Learned estimates of DFT results for real and hypothetical materials:

With ML-r2SCAN, we obtain for H8 La2 Sr1 (Fddd, no. 70) an estimated bandgap of 1.8 eV.

Calculations on Fm-3m SrSe (100) on top of Cmcm ZrSi2 (021) with ML-r2SCAN+rVV10 (remark: this method failed a lab check) yield a work of separation of 0.6 J m-2.

With ML-r2SCAN, we obtain for S16 Sr1 Zn15 (Cmc21, no. 36) (temperature: 300) an isotopically pure average lattice thermal conductivity at room temperature (r2SCAN, BTE) of 8 W/(m·K).

With ML-r2SCAN+rVV10, we obtain for Fm-3m YP(100) on C2/c GdNbO4(010) (remark: this method failed a lab check) a work of separation of 0.9 J m-2.

With ML-r2SCAN+rVV10, we obtain for amorphous As21Ge14Se65 (remark: a learned potential made the glass) a mass per unit volume of 4.2 g cm⁻³.

With ML-r2SCAN, we obtain for Rb1 S5 Y3 (C2/m, no. 12) (at T = 300 K) a lattice thermal conductivity κ_l in the absence of isotopic disorder of 2.0 W/(m·K).

With ML-r2SCAN, we obtain for the (001) surface plane of Li2 O3 Sn1 (Fddd, no. 70) an ionization energy of 5.7 eV.

With ML-r2SCAN+rVV10, we obtain for non-crystalline Sb28Ge15P26Te31 (remark: a learned potential made the glass) a formation energy per atom (E_form) of 0.1 eV/atom.